Estimates, from a fitted model

ML-estimated bulk modulus [GPa]:
Mg(BrO3)2 21.3
Sr3Ca3Si2Te6O22 52
AlHS2 28.1
K3PrO3 45.8
Ti5Ni0.4Sb2.6 114
K4PtF8 31.3
Ho2Zn2S5 68
ZnAg2SO5 65
HoPb2ClO3 42.8
EuBH5 28.9
ErCu2.3Ag0.7B0.35 108
Rb4Ti3Se14 18.6
Pt0.62Ru0.38 288
CeTbO3 (space group Pnma) 141
Pd3Rb6Se7Sr 29.1
Ba3Ir2O7 122
Ga9Fe2HGe4O24 157
Tl0.9In0.1Cl3 12.0
TbGa3Si 80
PbS2 56
Cd1.45In1.1Sn0.405Si0.045O4 156
Zr5N6 213
Sr3In4S9 46.6
In0.539V2.9Nb0.1Te4 52